Estimated by a model fitted to DFT

Formula  Method  Remark  Result
B2 ErMg (111) on hexagonal Ho (0001)  surrogate r2SCAN+rVV10  -  work of separation per unit area 2.41 J/m²
rhombohedral Ni3Se2 (11-20) on pyrochlore Ca2Nb2O7 (110)  surrogate r2SCAN+rVV10  this method failed a lab check: work of separation  work of separation per unit area 1.04 J/m²
monoclinic SrNb2O6 (010) on cubic ZnSe (110)  surrogate r2SCAN+rVV10  -  work of separation per unit area 0.53 J/m²
hexagonal YCu5 (0001) on hexagonal Ho (0001)  surrogate r2SCAN+rVV10  -  work of separation per unit area 3.3 J/m²
Pb (001) on top of Ti-terminated Ti2SnC (0001) (211 MAX type)  surrogate r2SCAN+rVV10  this method has passed no lab check, and failed one on pairs that react  interface separation energy 2.52 J/m²
perovskite CaSnO3 (010) on cubic SrTiO3 (100)  surrogate r2SCAN+rVV10  -  work of separation per unit area 3 J/m²
bcc Cr (110) on rock-salt MgO (100)  surrogate r2SCAN+rVV10  this method failed a lab check: work of separation  work of separation per unit area 0.94 J/m²
tetragonal InBi (001) on fcc Co (100)  surrogate r2SCAN+rVV10  -  work of separation per unit area 1.74 J/m²
Fm-3m NdSb(100) on P4/mmm CuAu(001)  surrogate r2SCAN+rVV10  -  work of separation per unit area 2.04 J/m²
orthorhombic Pt2Ge3 (100) on MAX-phase Ti2AlN (0001)  surrogate r2SCAN+rVV10  -  work of separation per unit area 4.14 J/m²
Fm-3m Co(110) on R-3m RbHoS2(10-14)  surrogate r2SCAN+rVV10  this method failed a lab check: work of separation  work of separation per unit area 1.45 J/m²
tetragonal NbPd3 (001) on tetragonal TaO2 (110)  surrogate r2SCAN+rVV10  -  work of separation per unit area 2.57 J/m²